To the reader: each result here is what a machine-learned model estimates the named functional would give, not a calculation or measurement. Some random noise has been added.

Property: pair binding energy; system: Pd at an interstitial site directly beside the Zn interstitial in SiGe, ordered as zinc blende (the real alloy is random) (remark: all defects neutral); ML-estimated HSE06 value: 0.9 eV.
For the neutral-pair binding energy of the first-neighbour pair formed by interstitial Sc and the Sn_Si substitutional defect in Si (Fd-3m), ML-estimated HSE06 yields about 0.60 eV.
In the ML-estimated HSE06 description of the vacancy-dopant cluster P4V in silicon with interstitial Nb attached (remark: all defects neutral), the interstitial trapping energy is about 1.8 eV.
When an interstitial Sc atom added to the vacancy-dopant cluster Sn4V in Si is treated with ML-estimated HSE06, the interstitial trapping energy (energy before capture minus energy after, neutral charge states throughout) is 1.0 eV.
At the ML-estimated HSE06 level, the binding energy (separated minus paired, all defects neutral) for Sr at a site normally held by Si and a single F atom replacing Si on neighbouring sites in SiGe is 2.44 eV.
The ML-estimated HSE06 number for the total complex binding energy (summed formation energies of the neutral constituents minus that of the neutral cluster) of the vacancy-centred InSeV cluster in silicon is about 5.0 eV.
The entry for one Mo atom in an interstitial position bound to a vacancy decorated with one Al on adjacent substitutional sites in silicon records the ML-estimated HSE06 trapping energy (energy released when the neutral cluster binds one more neutral interstitial) as 2.0 eV.
The ML-estimated HSE06 number for the defect binding energy (pair and separate parts all uncharged, positive means bound) of the Ag_i defect adjacent to Cr on a host lattice site in Si (Fd-3m) is about 3.0 eV.
Entry for the dopant-decorated vacancy AlSn3V in silicon (remark: all defects neutral): ML-estimated HSE06 cumulative binding energy = about 3.7 eV.
